# Approximate values from a learned model (not calculations)

We ran ML-r²SCAN with HSE06 band edges on an YB12 contact to 6H-SiC (0001) (remark: this method failed a lab check) and found that its Schottky barrier height for electrons is 0.9 eV. We ran ML-HSE06+SOC on In0.75Ga0.25As0.6875P0.3125/InP on InP(001) (remark: this method failed a lab check) and found that its conduction band offset of the second layer with respect to the first layer is 0.3 eV. We ran ML-r²SCAN and r²SCAN+rVV10 on trigonal CaBr2·6H2O [P321] and found that its static relative permittivity is 7. We ran ML-r²SCAN on a learned potential's paths on Ag migration by the interstitial mechanism in AgZn2InSe4 [I-42m] (charge: 1, path: the easiest) and found that its diffusion barrier is 0.2 eV. When a LuB2 contact to 6H-SiC (0001) is calculated with ML-DFT-r2SCAN, the interfacial energy is 1.2 J/m2. We ran ML-HSEsol on RbNaCuP [Pmmn] and found that its static relative permittivity is 11. When a film of CuPd (110) on rock salt-structured KBr (001) is calculated with ML-r²SCAN+rVV10 with HSE06 band edges, the Schottky barrier height for electrons is 2.4 eV. We ran ML-r²SCAN+D4 on the (110) surface of LiBiAgPS4 [Pmn21] and found that its E_surf is 0.3 J/m2. We ran ML-DFT-HSE06 on hexagonal CuSc3SiS7(11-20) surface [P63] (from the bulk band edges) and found that its E_vac − E_VBM is 5.5 eV. When Ac2Se3 [C2/c] is calculated with ML-r²SCAN+rVV10, the m_e* is 0.6 m_0. We ran ML-DFT-r2SCAN on a neutral vacancy on the nickel sublattice (V_{Ni}) in triclinic PdAg2Ni3In4Y2 [P1] (Ni-rich conditions) and found that its formation energy is 0.5 eV. We ran ML-r²SCAN+rVV10 on bilayer P2S3 (group 2) (remark: this method failed a lab check) and found that its separation energy per unit area is 0.23 J/m2. We ran an ML model of a dielectric-dependent hybrid+SOC on a BaSn0.25Ti0.75O3/Sr0.5Pb0.5Zr0.75Ti0.25O3 heterostructure, pseudomorphic on La0.5Y0.5Sc0.75Lu0.25O3(001) (remark: this method failed a lab check) and found that its conduction band offset of the second layer with respect to the first layer is 0.9 eV. We ran ML-DFT-r2SCAN on tetragonal Ga3AuCa [I4mm] and found that its predicted energy band gap is 0.0 eV. We ran ML-DD-RSH-CAM on a vacancy on the tellurium sublattice (V_{Te}) in tetragonal PaCs3Te8 [I-42m] (remark: further charges may be stable) and found that its (+/0) defect level above the top of the valence band is 0.4 eV. When Sc4GeTe4 [C2/m] is calculated with ML-DFT-r2SCAN, the bulk elastic modulus is 47 GPa.